# Output of a DFT surrogate for materials that may not exist (not first-principles results)

formula  method  remark  result
amorphous Ta59Si23Y18 oxynitride with 37% N  ML-hybrid DFT (HSE06)  a learned potential made the glass  estimated band gap including tail states 3.4 eV
melt-quenched amorphous S63Te37  ML-r2SCAN+D3  a learned potential made the glass  estimated electronic gap not counting tail states 1.2 eV
amorphous Ge19Sb10Se71  ML-hybrid DFT (HSE06)  a learned potential made the glass  estimated electronic gap not counting tail states 2.2 eV
melt-quenched amorphous Ta0.45Al0.33Sr0.11Si0.11O1.95  ML-hybrid DFT (HSE06)  a learned potential made the glass  estimated band gap including tail states 5.0 eV